Machine-learning estimates, not calculations

{"formula": "ZnO", "case": "(V_Zn–Mo_Zn) defect complex", "xc": "surrogate DFT-HSE06", "remark": "shallow levels aren't counted", "donor level (+/0) below E_c [eV]": 1.05}
{"formula": "α-quartz SiO2", "case": "(Zn_Si–S_O) defect complex", "xc": "estimated DFT-HSE06", "remark": "shallow levels aren't counted", "triple donor level (3+/2+) above E_v [eV]": 0.56}